Estimated by a model fitted to DFT

cubic Yb(111)/trigonal Pd₃P₂S₈(0001) by ML-r2SCAN+rVV10 (remark: this method failed a lab check: work of separation) → W_sep 1.1 J/m^2
L10 NbIr(101)/trigonal Nd₂O₂Se(011̄1) by ML-r2SCAN+rVV10 (remark: this method failed a lab check: work of separation) → W_sep 1.63 J/m^2
bcc Ta(111)/tetragonal NbP(001) by ML-r2SCAN+rVV10 → W_sep 4.72 J/m^2
Ce(001)/FeB-type TiB(210) interface by ML-r2SCAN+rVV10 (remark: this method has passed no lab check, and failed one on pairs that react) → W_sep 3 J/m^2
zircon-type HfSiO₄(100)/cubic CdSe(110) by ML-r2SCAN+rVV10 → W_sep 0.82 J/m^2
tetragonal Nb₄O₅(201)/hexagonal Pt₂Si₃(0001) by ML-r2SCAN+rVV10 → W_sep 1.96 J/m^2
tetragonal TlAlF₄(001)/orthorhombic GeAsSe(001) by ML-r2SCAN+rVV10 → W_sep 0.2 J/m^2
pyrochlore Bi₂Ir₂O₇(110)/D03 Fe₃Al(110) by ML-r2SCAN+rVV10 → W_sep 3.65 J/m^2